Surrogate-model predictions

a MgCN2(01-12)/SiO2(001) [I-42d] junction was studied in estimated r2SCAN+rVV10, where its interface separation energy equals 1.19 J m⁻².
Within estimated r2SCAN+rVV10, a TaO2(100)/GeSe(100) junction (remark: this method failed a lab check: work of separation) is found to have an interface separation energy of 0.42 J m⁻².
Within estimated r2SCAN+rVV10, a RbLuSe2(0001)/NaN3(01-12) junction is found to have an interface separation energy of 0.22 J m⁻².
Within estimated r2SCAN+rVV10, a ZrRu(100)/K3OI(100) junction (remark: this method failed a lab check: work of separation) is found to have an interface separation energy of 1.93 J m⁻².